Surrogate-model predictions

Task: estimate the ML-estimated HSE06 result for the beryllium-tin pair (Beᵢ–Sn_Ga) in gallium(III) nitride (GaN).
Answer: complex binding energy (E_F at the VBM, positive = bound) -1.06 eV

Q: What does ML-predicted HSE06 give for Crᵢ diffusion in germania (GeO₂) (P4₂/mnm) (rutile, q=+1)?
A: The migration barrier is 0.66 eV.

Task: estimate the surrogate HSE06 result for Ti on Si's site next to interstitial Cr in Si2N2O (Cmc21) (remark: shallow levels aren't counted).
Answer: (+/0) thermodynamic transition level above the valence band edge 2.96 eV

Q: What does ML-predicted HSE06 give for the oxygen-iron pair (Oᵢ–Feᵢ) in silicon (Si)?
A: The complex binding energy (E_F at the CBM, positive = bound) is 0.43 eV.